Crystal; Symmetry; Case; Method; Remark; Result
hexagonal CsCaCO3F; P-6m2; (0001) face; ML-r2SCAN meta-GGA; -; surface energy per unit area 0.39 J/m^2
ScFeO3; Pnma; Sc migration by the vacancy mechanism, charge: 3, path: the easiest; ML-HSE06 on a learned potential's paths; -; migration barrier E_m 2.15 eV
TiSb2 on β-Ga2O3(100); -; -; ML-r2SCAN with HSE06 band edges; this method failed a lab check; E_c − E_F at the interface 0.34 eV
monoclinic Rb8Br4Cl3; C2/m; -; ML-HSE06 hybrid DFT; -; predicted bandgap energy 0.00 eV
orthorhombic IrSnZnMgAsO8; P2_12_12_1; (0 1 0) face; ML-r2SCAN meta-GGA; -; surface energy per unit area 1.10 J/m^2
spinel MgY2Te4; -; at 300 K; ML-r2SCAN+rVV10; -; isotopically pure κ_ph 3.6 W m-1 K-1
a-Ta0.7Y0.3O2.2–GaAs interface; -; -; ML-r2SCAN with hybrid band edges; "a learned potential made the glass; this method failed a lab check"; electron tunneling barrier 1.45 eV
Mg3Ir2P2; Cmcm; (221) surface; ML-r2SCAN meta-GGA; -; workfunction 3.98 eV